the a-SiO₂/a-HfO₂ interface with Ti–Sc oxide interlayer (cation ratio 75:25) was studied in ML-r2SCAN (remark: a learned potential made the glass; this method failed a lab check; the HfO2 is largely crystalline), where its threshold voltage shift ΔV_th equals -0.07 V.
Within ML-r2SCAN, the a-SiO₂/a-HfO₂ interface with Ag–Sr oxide interlayer (cation ratio 50:50) (remark: a learned potential made the glass; this method failed a lab check; the HfO2 is largely crystalline) is found to have a threshold voltage shift ΔV_th of -1.17 V.